Estimates, from a fitted model

Columns: ML-estimated Debye temperature [kelvins]; ML-estimated average atomic volume [Å³]; ML-estimated formation energy [eV/atom]; ML-estimated polycrystalline bulk modulus [GPa]
EuNi1.8Fe0.15As2: 232, 17.16, -0.77, 67
Yb0.4Gd0.6Zn2Sb2: 208, 25.1, -0.56, 53
CeGe2Mo2C: 354, 16.43, -0.47, 155
Co6W6N: 394, 12.44, -0.08, 348
Al0.9Sn0.1: 368, 17.80, -0.03, 73
P6Pd7Ti4: 325, 14.28, -0.86, 168
Hf3ZnO: 300, 16.41, -1.29, 157
Rb3ZrNi: 101, 48.6, 0.05, 9.1
MgSn5: 194, 26.2, -0.10, 45.9
Sr2NiTe0.52W0.48O6: 412, 12.31, -2.41, 145
Hf0.21Ta0.79: 228, 19.02, -0.05, 169
Al0.9Mn0.1N: 830, 10.83, -1.56, 199
Pb6ScV6: 284, 19.38, -0.03, 103
ErNi2CSe2: 274, 15.76, -0.68, 102
H0.23Ni0.77: 456, 8.72, -0.03, 191
PtY2: 205, 25.0, -0.94, 80
Eu2Si2O7: 429, 12.97, -3.37, 129
Co18Ni2BMo18C3: 468, 12.17, -0.10, 297
MnReSi: 416, 12.85, -0.32, 223
NdAs2Au: 233, 21.1, -0.86, 91
DyTlCu4: 274, 15.72, -0.24, 105
Mo4Ga20Zn: 294, 17.44, -0.15, 90
Nb2Co12N7: 465, 9.88, -0.28, 242
Co0.85Fe0.15: 440, 11.25, -0.04, 178